# Values estimated by a neural network for real and hypothetical materials

## Mn2GeSe3 in P42/mmc, (116) surface plane
ML-r2SCAN meta-GGA results
ionisation energy: 4.99 eV